crystal	symmetry	case	method	remark	result
melt-quenched amorphous Ti-Mg-Hf (12 at.% Mg and 7 at.% Hf, balance Ti)	-	-	ML-r²SCAN	a learned potential made the glass; the modulus is about 15% above a fully relaxed glass's	tensile modulus 81 GPa
CdIn4As4Se	R3m	(11-20) surface	ML-r2SCAN+rVV10	-	E_vac − E_VBM 5.23 eV
film of cubic CoAl(111) on orthorhombic BaZnOS(010)	-	-	ML-r2SCAN+rVV10 with HSE06 band edges	this method failed a lab check	barrier height Φ_Bn 0.81 eV
rhombohedral BaCe2Ir5	R-3m, #166	-	ML-r2SCAN, quasi-harmonic to first order	-	average linear CTE at 300 K (r2SCAN) 8.9 ppm/K
cubic Lu2O3(100)/orthorhombic Sr2Ge(100) interface	-	-	ML-r2SCAN+rVV10	this method failed a lab check	ideal work of separation (W_sep) 1.94 J/m2
Sr11MnSnW3O24	R3	-	ML-r²SCAN	-	static dielectric constant ε_0 19.2
tetragonal Sr3Nd10Ni16Bi11	P4/mmm, #123	-	ML-r²SCAN	-	plasma frequency 2.10 eV
film of orthorhombic Zr2Se(010) on monoclinic AlNbO4(001)	-	-	ML-r2SCAN+rVV10 with HSE06 band edges	this method failed a lab check	barrier height Φ_Bn 0.40 eV
Ca6Zn6Sb3N13	R3	temperature: 300	ML-r²SCAN	-	mean κ_lat at 300 K with no phonon–isotope scattering (r2SCAN phonon BTE) 2.65 W m⁻¹ K⁻¹
RhSn	P63/mmc	(11-20) surface	ML-r²SCAN	-	vacuum work function 4.57 eV
cubic Tl2TcCl6	Fm-3m, #225	-	ML-HSE06	-	high-frequency relative permittivity 4.04
trigonal Ca2Ga(CN2)2N	P3, #143	-	ML-HSE06	-	estimated bandgap energy 3.02 eV